Estimates, from a fitted model

For each compound: ML-estimated thermal conductivity [W/(cm K)]; ML-estimated bulk modulus [GPa]
CsAg5O3 [No. 136], 0.0086 43.4
CsP3, 0.0170 12.4
SrFBaBiS3, 0.0078 42.8
LaAgGeSe4, 0.0064 39.5
Nd2Nb3H3O9, 0.0489 120
Ga0.9499Bi0.0501, 0.258 59
KH4C4IO5, 0.0161 12.9
Lu3Sc5AlPO16, 0.0275 173